Estimated by a model fitted to DFT

Crystal, Theory, Remark, Ideal work of separation [J/m^2]
L12 VIr3(111) covered by CsCl-type NdHg(111), ML-r²SCAN+rVV10, -, 3.44
hexagonal Pt2Ge(10-10) covered by monoclinic Ni3Sn4(100), ML-r²SCAN+rVV10, -, 2.93
monoclinic Pd7Se2(10-1) covered by tetragonal TiAl3(001), ML-r²SCAN+rVV10, -, 4.06
Fd-3m LuIr2(100) on Pnma Cr3C(011), ML-r²SCAN+rVV10, -, 4.63
monoclinic MoO2(10-1) covered by tetragonal Sn(100), ML-r²SCAN+rVV10, -, 0.71
orthorhombic Nb2C(100) covered by C40 NbGe2(10-11), ML-r²SCAN+rVV10, -, 3.53
cubic CaO(100) covered by cubic RuAl(110), ML-r²SCAN+rVV10, this method failed a lab check: work of separation, 1.09
P43212 Y2Ge2O7(001) on Fm-3m MgO(100), ML-r²SCAN+rVV10, -, 0.95
cubic RbH(110) covered by hexagonal NbN(10-10), ML-r²SCAN+rVV10, this method failed a lab check: work of separation, 0.61
orthorhombic PtGe2(010) covered by cubic LaRu2(100), ML-r²SCAN+rVV10, -, 2.9
orthorhombic Ca2SnO4(010) covered by tetragonal Sn(100), ML-r²SCAN+rVV10, this method failed a lab check: work of separation, 1.28
cubic BaO(100) covered by cubic LaRu2(110), ML-r²SCAN+rVV10, this method failed a lab check: work of separation, 1.41
interface between Cu(111) and B-terminated aluminium diboride-structured ScB2(0001), ML-r²SCAN+rVV10, "this method has passed no lab check, and failed one on pairs that react", 4.21
tetragonal AlGaAs2(001) [zincblende (100)] covered by cubic ScSe(100), ML-r²SCAN+rVV10, this method failed a lab check: work of separation, 1.17
rhombohedral Ni3C(10-14) covered by CrB-type TaB(001), ML-r²SCAN+rVV10, -, 5.16
cubic TiN(100) covered by C15 PrMg2(111), ML-r²SCAN+rVV10, -, 1.67
orthorhombic Sc2S3(001) covered by rock-salt NaI(110), ML-r²SCAN+rVV10, -, 0.47
Pm-3m TaIr3(111) on P63/mmc Ti3SiC2(0001), ML-r²SCAN+rVV10, -, 5.64
trigonal SrSb2O6(10-12) covered by cubic BaSe(100), ML-r²SCAN+rVV10, -, 0.75
bcc K(111) covered by orthorhombic TiGe2(010), ML-r²SCAN+rVV10, -, 1.05
trigonal Ag2BaS2(0001) covered by trigonal MgBr2(0001), ML-r²SCAN+rVV10, -, 0.34
interface between Al(111) and MnP-structured PdSi(111), ML-r²SCAN+rVV10, "this method has passed no lab check, and failed one on pairs that react", 2.29
Fm-3m Al(100) on P4/mmm MnPd(101), ML-r²SCAN+rVV10, -, 3.3
Fm-3m LaS(100) on I4/mmm BaO2(001), ML-r²SCAN+rVV10, this method failed a lab check: work of separation, 1.07